Estimates, from a fitted model

Columns: ML-estimated Debye temperature θ_D [kelvin]; ML-estimated temperature of fusion [kelvin]; ML-estimated heat conductivity [W/(cm K)]; ML-estimated enthalpy of formation from the elements [eV per atom]; ML-estimated incompressibility [GPa]
Sr2Ni8As3 is 320 1410 0.140 -0.51 111
TiMnGe is 450 1660 0.071 -0.56 130
CoCs2O2 is 170 1073 0.0110 -1.4 28.9
Fe0.95Rh1.05 is 340 1773 0.55 -0.17 197
FeTeS is 430 1292 0.0478 -0.33 110
Lu0.14Sc0.86MnSi is 450 1735 0.0421 -0.66 115
Cs4.96K0.04SiP3 is 130 905 0.0058 -0.57 16.5
Yb2GdZn is 150 955 0.143 -0.23 29.2
Mn3Ni20As6 is 310 1281 0.094 -0.26 163
BaCo is 130 903 0.0207 0.10 20.3
Mn2.66Si0.4B1.6Rh5 is 370 1699 0.134 -0.48 214
KPd2In9 is 180 752 0.291 -0.32 53
Ni(SbS2)2 is 220 906 0.0151 -0.37 33.5
CoFe4 is 450 1668 0.80 -0.04 162
Yb24Tl9Fe is 140 1015 0.0083 -0.34 33.4
Zr3Ga is 320 1813 0.137 -0.41 100
ZrP1.69S0.31 is 480 1780 0.081 -1.2 139
LaMnSn3 is 210 1215 0.080 -0.51 61
LaFe4Co12 is 370 1585 0.216 -0.08 148
Gd4.2Mg0.8W is 190 1272 0.0239 -0.03 49.3
TbAgSb is 230 1715 0.0261 -0.77 69
LaPd2 is 220 1627 0.223 -0.8 108
Mo0.25Cr0.75O3 is 260 576 0.0351 -1.6 24.1
Sr2TeO [P4/nmm] is 210 1865 0.0288 -2.5 50.0